Surrogate-model predictions

crystal & case & theory & result \\
\hline
4H-SiC & substitutional Ru on the C site paired with F at a site normally held by C at nearest-neighbour distance & surrogate HSE06 & binding energy with the Fermi level at the valence band's top -2.9 eV \\
monoclinic HfO2 & Ni at a Hf site next to W at a Hf site & ML-predicted HSE06 & binding energy (positive if they attract) (Ni_Hf(-2) + W_Hf(0) → Ni_Hf–W_Hf(-2)) 0.14 eV \\
beta-Ga2O3 & complex of substitutional Sn on the Ga sublattice and a K atom at an interstitial site & ML-estimated HSE06 & binding energy with pair and constituents neutral -0.38 eV \\
silicon & extra Cu atom between lattice sites next to P substituting for Si & ML-estimated HSE06 & binding energy, neutral complex from neutral partners 0.45 eV \\
α-quartz SiO2 & first-neighbour pair formed by O at an interstitial site and one Na atom in an interstitial position & ML-HSE06 & binding energy (positive if they attract) (Fermi level at the conduction band's bottom) 0.89 eV \\
monoclinic ZrO2 & Cl on O's site next to In on Zr's site & surrogate HSE06 & binding energy (positive if they attract) (Cl_O(+1) + In_Zr(-1) → Cl_O–In_Zr(0)) 0.88 eV \\
α-Al2O3 & F atom occupying an O site paired with a Sn_Al substitution & surrogate HSE06 & association energy for F_O(+1) + Sn_Al(-1) → F_O–Sn_Al(0) 1.39 eV \\
beta-Si3N4 & N monovacancy immediately neighbouring the Cr_i defect & estimated HSE06 & Fermi-level-dependent binding energy at the valence band's top -1.33 eV \\
rutile SnO2 & Nb on the Sn site next to P on the O site & ML-HSE06 & pair binding energy at total charge +6 -0.9 eV \\
Hf0.5Zr0.5O2 in hafnia's polar orthorhombic form, with Hf and Zr in alternate (001) planes & extra F atom between lattice sites and the N_O substitutional defect on neighbouring sites & estimated HSE06 & fixed-charge binding energy (q = 0) 1.09 eV \\
wurtzite AlN & Br on N's site next to Ga on N's site & ML-predicted HSE06 & fixed-charge binding energy (q = +6) -2.28 eV \\